Surrogate-model predictions

Q: What does ML-HSE06 give for an extra, interstitial C atom next to interstitial H in zinc-blende GaSb (space group F-43m)?
A: The binding energy of the neutral pair is 1.32 eV.

Task: estimate the ML-r2SCAN result for vacancy-mediated W diffusion in ZnTe (space group F-43m) (zinc-blende, on Zn's site, paired with a vacancy of Zn, charge +2).
Answer: long-range migration barrier 1.84 eV

Task: estimate the ML-HSE06 result for La substituting for Si next to interstitial Si in β-Si3N4.
Answer: binding energy of the +3 complex 1.02 eV

Q: What does estimated r2SCAN give for vanadium migration by the interstitial mechanism in HfO2 (space group Pca21) (polar orthorhombic, charge +1)?
A: The migration barrier is 2.42 eV.

Q: What does surrogate HSE06 give for a nearest-neighbor pair of a W_Zr substitution and C in place of one Zr atom in m-ZrO2?
A: The binding energy (positive if they attract) (C_Zr(-2) + W_Zr(0) → C_Zr–W_Zr(-2)) is 0.64 eV.

Q: What does surrogate r2SCAN give for Ru atom at an interstitial site [+1] in WSe2 (space group P63/mmc) (bulk 2H)?
A: The energy barrier for diffusion (excluding formation) is 1.26 eV.

Q: What does ML-r2SCAN give for Ta interstitial in the 0 charge state in 3C-SiC?
A: The migration enthalpy is 1.74 eV.

Q: What does estimated HSE06 give for C on S's site next to interstitial Be in 2H-MoS2?
A: The binding energy (Fermi level at the valence band's top) is 1.69 eV.

Q: What does surrogate HSE06 give for the 1NN complex of Li at an interstitial site with Sn occupying one Zn site in zinc-blende ZnS (space group F-43m)?
A: The complex binding energy for total charge +3 is -0.81 eV.

Q: What does ML-estimated r2SCAN give for interstitial Hf atoms in charge state +2 in TiO2 (space group P42/mnm) (rutile)?
A: The rate-limiting migration barrier is 1.82 eV.

Task: estimate the ML-HSE06 hybrid DFT result for vanadium at an interstitial site adjacent to a substitutional Ti impurity at the Ge site in α-quartz germanium oxide (remark: shallow levels aren't counted).
Answer: (0/1-) thermodynamic transition level above the valence band edge 5 eV

Task: estimate the estimated HSE06 result for interstitial N [-1] in HfSiO4 (zircon-type).
Answer: migration barrier 1.33 eV